Approximate values: calculated results with some random noise added.

The table lists the approximate HSE06 Ev(In0.25Ga0.75N) - Ev(GaN) for the interface of In0.25Ga0.75N on GaN(0001) as about -0.06 eV.
[approximate r2SCAN] The Ev(Al0.5Ga0.5As) - Ev(GaAs) for the junction between the Al0.5Ga0.5As layer and the underlying (001)-oriented GaAs is about -0.54 eV.
Checked the approximate r2SCAN Ev(In0.5Al0.5As) - Ev(InP) for the junction between the In0.5Al0.5As layer and the underlying (001)-oriented InP and got about -0.07 eV.
The approximate HSE06 number for the Ev(Al0.25Ga0.75N) - Ev(GaN) of the interface of Al0.25Ga0.75N on GaN(0001) is about -0.17 eV.
For the junction between the In0.5Al0.5As layer and the underlying (001)-oriented InP, the approximate r2SCAN Ev(In0.5Al0.5As) - Ev(InP) is 0.01 eV.
The approximate HSE06 result for the Ev(In0.25Ga0.75As) - Ev(GaAs) of the junction between the In0.25Ga0.75As layer and the underlying (001)-oriented GaAs is 0.14 eV.
The short answer is that the approximate HSE06 Ev(In0.5Al0.5As) - Ev(In0.5Ga0.5As) for the junction between the In0.5Al0.5As layer and the underlying (001)-oriented In0.5Ga0.5As is about -0.19 eV.
The predicted Ev(Si0.75Ge0.25) - Ev(Si) for the interface between the Si0.75Ge0.25 film and the Si(110) substrate (remark: the alloy is an ordered stand-in), using approximate r2SCAN, is 0.2 eV.
The Ev(Al0.25Ga0.75N) - Ev(GaN) for the junction between the Al0.25Ga0.75N layer and the underlying (0001)-oriented GaN, according to approximate HSE06, is 0.01 eV.
Result for the interface of Si on Si0.75Ge0.25(001) (remark: the alloy is an ordered stand-in), approximate r2SCAN level, Ev(Si) - Ev(Si0.75Ge0.25): about -0.1 eV.
[approximate r2SCAN] The Ev(Si) - Ev(Si0.75Ge0.25) for the interface of Si on Si0.75Ge0.25(001) (remark: the alloy is an ordered stand-in) is 0.03 eV.
In approximate HSE06, the Ev(InAs) - Ev(GaSb) associated with the junction between the InAs layer and the underlying (001)-oriented GaSb is about -0.6 eV.
The Ev(In0.5Ga0.5P) - Ev(GaAs) obtained with approximate HSE06 for the junction between the In0.5Ga0.5P layer and the underlying (001)-oriented GaAs is about -0.2 eV.
For a system consisting of the Ge/Si(001) heterojunction, the approximate HSE06 Ev(Ge) - Ev(Si) is about 0.84 eV.
